* BaW2TeO9 [#4], La_Ba defect: ML-HSE (remark: further charges may be stable) transition level above valence band (+1/0) 3.76 eV
* Ba4ZnO5 [C2/m], O vacancy: ML-DD-RSH-CAM (remark: further charges may be stable) transition level above valence band (+1/0) 4.02 eV
* NaLiCaMgP2 [#156], Na_Mg defect: ML-HSE (remark: further charges may be stable) transition level above valence band (+1/0) 0.01 eV
* PaOF3 [#63], v_F defect: ML-HSE (remark: further charges may be stable) transition level above valence band (+1/0) 4.51 eV
* BiAuO3 [#63], F_O defect: ML-HSE (remark: further charges may be stable) transition level above valence band (+1/0) 1.23 eV
* HgZn3Te4 [P-4m2], interstitial Zn: ML-r2SCAN+rVV10 with HSE06 band edges (remark: further charges may be stable) transition level above valence band (+1/0) 1.01 eV
* NaCuTiS3 [#62], Mg_Cu defect: ML-HSE (remark: further charges may be stable) transition level above valence band (+1/0) 0.74 eV
* Al8Te3SeO24 [#150], O_i defect: ML-r2SCAN with HSE06 band edges (remark: further charges may be stable) transition level above valence band (+1/0) 1.25 eV